## AgCd3InS5 (P1), As on S's site
ML-r2SCAN with HSE06 band edges results
remark: further charges may be stable
(0/-) level's depth below the conduction band minimum: 0.9 eV

## hexagonal ZrFe$_{2}$AlSi$_{8}$ (P6/mmm, #191)
ML-r2SCAN results
imaginary part of the interband dielectric function at 5 eV: 17

## monoclinic Ag$_{2}$NiV$_{2}$Te$_{6}$ (C2/m, #12)
ML-r2SCAN+rVV10 results
spontaneous magnetization: 0.12 T

## orthorhombic Na$_{2}$Ag$_{2}$GeSe$_{4}$ (Fddd, #70), neutral vacancy on the silver sublattice ($\mathrm{V_{Ag}}$)
ML-r2SCAN results
total magnetic moment change ΔM upon vacancy formation: 0.45 μB

## monoclinic Y$_{2}$NiIr (P2$_{1}$/m, #11)
ML-r2SCAN results
crystal binding energy relative to isolated atoms: 5.7 eV atom⁻¹

## amorphous Ge$_{16.9}$Ti$_{9.8}$Si$_{8.4}$O$_{53.8}$N$_{11}$
ML-r2SCAN with HSE06's shift results
remark: a learned potential made the glass; this method failed a lab check
index of refraction (n) for 633 nm light: 1.89

## GeOCl2 (Pnna)
ML-r2SCAN results
total integrated IR intensity: 1124 km/mol

## BaTl2CuF8 (P-1)
ML-r2SCAN+U results
log-log slope of magnetic moment versus volume: 0.0